Estimates for ideal, clean interfaces

We ran estimated r²SCAN+rVV10 on P4/mbm Ta3B2(110) on P63/mcm Ti5Si3(10-10) and found that its ideal work of separation (W_sep) is 4.6 J m-2.

When the NiAs(10-11) [P6_3/mmc]/Pt(110) [Fm-3m] interface is calculated with estimated r²SCAN+rVV10, the ideal work of separation (W_sep) is 3.3 J m-2.